Estimates for ideal, clean interfaces

* Ni3P(110) on a Cu2CdSiTe4(001) substrate: surrogate r2SCAN+rVV10 (remark: this method failed a lab check: work of separation) ideal work of separation (W_sep) 1.1 J m⁻²
* ZrRu(110) on a Th2N2Te(103) substrate: surrogate r2SCAN+rVV10 (remark: this method failed a lab check: work of separation) ideal work of separation (W_sep) 2.14 J m⁻²
* Pm-3m MgAg(100) on Pbca ZnAs(100): surrogate r2SCAN+rVV10 (remark: this method failed a lab check: work of separation) ideal work of separation (W_sep) 1.33 J m⁻²
* Ag2F(01-11) on a Ti2C(100) substrate: surrogate r2SCAN+rVV10 ideal work of separation (W_sep) 2.75 J m⁻²
* Bi2GeO5(100) on a K2Se(110) substrate: surrogate r2SCAN+rVV10 ideal work of separation (W_sep) 0.94 J m⁻²
* Ca2Si(100) on a SrCN2(11-20) substrate: surrogate r2SCAN+rVV10 ideal work of separation (W_sep) 0.81 J m⁻²
* Pm-3m TiTc(100) on F-43m ScNiSb(100): surrogate r2SCAN+rVV10 (remark: this method failed a lab check: work of separation) ideal work of separation (W_sep) 3 J m⁻²
* TaB2(0001) on a SrTa4O11(10-12) substrate: surrogate r2SCAN+rVV10 (remark: this method failed a lab check: work of separation) ideal work of separation (W_sep) 2.68 J m⁻²